Machine-learning estimates, not calculations

Within estimated HSE06, Sn on Si's site next to Ta on Si's site in 4H-SiC (remark: shallow levels aren't counted) is found to have a ε(0/-1) − E_V of 2.92 eV.